| Formula | Symmetry | Method | Remark | top zone-centre optical mode [1/cm] |
|---|---|---|---|---|
| TiGeO4 | Cmmm | ML-r²SCANh | without LO-TO splitting | 836 |
| tetragonal RuSc3 | I4/mmm | ML-r2SCAN meta-GGA | without LO-TO splitting | 249 |
| RbK2NpS4 | P2/m | ML-r²SCAN+rVV10 | without LO-TO splitting | 309 |
| ZnPd6Pb2Cl7F14 | C2/c | ML-r2SCAN meta-GGA | without LO-TO splitting | 534 |
| tetragonal Ag2MgSiSe4 | I-42m | ML-r2SCAN meta-GGA | without LO-TO splitting | 405 |
| orthorhombic Rb2Pt(CN)4 | Imma | ML-r2SCAN meta-GGA | without LO-TO splitting | 2265 |
| monoclinic CaLaTiWO6 | Pc | ML-r²SCAN+U | without LO-TO splitting | 722 |
| monoclinic Ca3FeO4 | Cm | ML-r2SCAN meta-GGA | without LO-TO splitting | 555 |
| trigonal Ba6In2Se7O2 | P-3m1 | ML-r²SCAN+rVV10 | without LO-TO splitting | 485 |
| triclinic AgSb2Ir4F16 | P-1 | ML-r²SCAN+rVV10 | without LO-TO splitting | 590 |
| monoclinic LaMoOS2 | C2/m | ML-r²SCAN+U | without LO-TO splitting | 538 |
| monoclinic La3Ga5NbO14 | C2 | ML-r2SCAN meta-GGA | without LO-TO splitting | 758 |
| triclinic ScGe3Te6 | P-1 | ML-r²SCAN+rVV10 | without LO-TO splitting | 268 |
| tetragonal BaC2 | I4/mmm | ML-r²SCAN0 | without LO-TO splitting | 1874 |
| orthorhombic Ag2AuRhS4 | Pbam | ML-r²SCAN+U | without LO-TO splitting | 387 |
| tetragonal AlNbMoO7 | P41 | ML-r²SCAN+U | without LO-TO splitting | 1022 |
| monoclinic GaV3O9 | Cc | ML-r2SCAN meta-GGA | without LO-TO splitting | 1048 |
| LiBaYS3 | Cmcm | ML-r2SCAN meta-GGA | without LO-TO splitting | 402 |
| BaBiAgSe3 | Cmcm | ML-r²SCANh | without LO-TO splitting | 167 |
| orthorhombic perovskite NdScO3 | - | ML-r2SCAN meta-GGA | without LO-TO splitting | 672 |
| rhombohedral BaTa6O16 | R3m | ML-r²SCANh | without LO-TO splitting | 964 |
| RbHgF3 | P21/c | ML-r2SCAN meta-GGA | without LO-TO splitting | 436 |
| tetragonal Cu2MnAlSe4 | I-4 | ML-r2SCAN meta-GGA | without LO-TO splitting | 333 |
| orthorhombic AuInS2 | Ibam | ML-HSEsol | without LO-TO splitting | 376 |